{"compound": "LaS/AlGaN2(000-1)", "method": "ML-r2SCAN with HSE06 band edges", "remark": "this method failed a lab check", "electron barrier [eV]": 2.25}
{"compound": "Ra2GdNpO6", "space_group": "Fm-3m", "system": "interstitial oxygen (O_{i})", "method": "ML-HSE06", "remark": "further charges may be stable", "transition level above valence band (+1/0) [eV]": 0.34}
{"compound": "Au2Pb on InGaAs2(001)", "method": "ML-r2SCAN with HSE06 band edges", "remark": "this method failed a lab check", "electron barrier [eV]": 0.07}
{"compound": "Ba0.5Sr0.5Hf0.25Ge0.75O3/KxNa1−xTaO3 (x = 0.5) heterojunction, strained to LaScO3 (001)", "method": "an ML model of a dielectric-dependent hybrid+SOC", "remark": "this method failed a lab check", "hole barrier from the first layer into the second [eV]": 0.18}